Machine-learning estimates, not calculations

Task: estimate the ML-HSE06 result for the first-neighbour pair formed by an empty O lattice site and the Fe-on-Hf substitution in monoclinic HfO2 [P21/c] (remark: shallow levels aren't counted).
Answer: ε(-1/-2) − E_V 4.64 eV

Q: What does ML-HSE06 give for Re substituting for Ga and substitutional O on the N site side by side in wurtzite GaN?
A: The binding energy, neutral complex from neutral partners is 1.11 eV.

Task: estimate the estimated HSE06 result for the nearest-neighbour pair of Se substituting for O and Cu at a site normally held by Ge in rutile GeO2.
Answer: reaction energy gain for Cu_Ge(0) + Se_O(+2) → Cu_Ge–Se_O(+2) 3.49 eV

Task: estimate the estimated HSE06 result for a nearest-neighbor pair of a Cu_i interstitial and As in place of one Si atom in alpha-quartz SiO2 [P3221].
Answer: binding energy (positive if they attract) (As_Si(+1) + Cu_i(+2) → As_Si–Cu_i(+3)) -2.2 eV

Q: What does ML-estimated r²SCAN give for vanadium interstitial migration in 3C-SiC [F-43m] (3+ charge state)?
A: The migration barrier is 2.91 eV.

Task: estimate the surrogate HSE06 result for Fe on the Al sublattice with B on the Al sublattice as its nearest neighbour in α-Al2O3 (remark: shallow levels aren't counted).
Answer: energy of the -2/-3 transition above the valence band top 7.61 eV

Q: What does ML-HSE06 give for Cl occupying one O site and one Si atom in place of a host O atom on neighbouring sites in beta-Ga2O3 [C2/m]?
A: The binding energy (positive if they attract) (Fermi level at mid-gap) is -0.52 eV.

Q: What does estimated HSE give for a substitutional nitrogen impurity adjacent to a substitutional vanadium impurity in diamond-cubic germanium [Fd-3m, no. 227]?
A: The binding energy (positive if they attract) (N_Ge(-1) + vanadium_Ge(+1) → N_Ge–vanadium_Ge(0)) is 1.54 eV.